# ML estimates for possibly hypothetical materials

Calculations on a LaSe(100)/Ti8C5(01-12) junction with ML-r²SCAN+rVV10 (remark: this method failed a lab check) yield a work of separation of 1.64 J/m^2.
With ML-r2SCAN, we obtain for the Pb3Re/a-Al2O3 interface (remark: a learned potential made the glass; this method failed a lab check) an effective work function (EWF) of 4.10 eV.
Calculations on a-Ge32Te37Se31 (at.%) with ML-r²SCAN+rVV10 (remark: a learned potential made the glass) yield a Young modulus of 19.3 GPa.
Calculations on Lu2Ho3O7 [C2/m] with ML-r2SCAN (remark: 4f levels left out) yield a predicted electronic band gap of 0.39 eV.
Calculations on the β-Ga2O3(001)/Ca2In interface with ML-r2SCAN yield an areal energy density of the interface of -3.42 J/m^2.
Calculations on Sc2SnIn [Cmcm] with ML-r2SCAN yield a bulk resistivity at room temperature of 40.7 uOhm cm.
Calculations on the crystalline WAlC2/a-HfO2 interface, with 7 O/nm² at the interface with ML-r2SCAN (remark: a learned potential made the glass) yield a work of separation W_sep without relaxation of 3.13 J/m^2.
With ML-HSE06, we obtain for the (110) BiPbS3 surface [C2/c] (from the bulk band edges) a VBM depth below vacuum of 5.46 eV.